A fitted model's guesses (not simulated directly):

Formula, Symmetry, Theory, Intensity reflection coefficient at 650 nm [%]
SnGa6Zn2, "C2/m, No. 12", ML-r²SCAN, 84.0
Ir4Cu4SrBa3, "P-6m2, No. 187", ML-r²SCAN, 47.3
RhIrTi2, "P4/mmm, No. 123", ML-r²SCAN, 52.1
FeHfP2, "P63/mmc, No. 194", ML-r²SCAN, 49.0
CoEuCaH6, "F-43m, No. 216", ML-r²SCAN, 14.9
Ba6ZnIn3, P21/m, ML-r²SCAN, 54.7
CuPtFeBa, "R3m, No. 160", ML-r²SCAN, 48.9
LaSc3Si2Ni4Cl2, Cmmm, ML-r²SCAN, 47.1
SnMoCoLa2, "P4/mmm, No. 123", ML-r²SCAN, 53.4
La6As2TeSe3, C2/m, ML-r2SCAN+rVV10, 11.7
Au2AgGeTe4, "I-42m, No. 121", ML-r2SCAN+rVV10, 27.9
GaPdZnZr, "I41md, No. 109", ML-r²SCAN, 53.4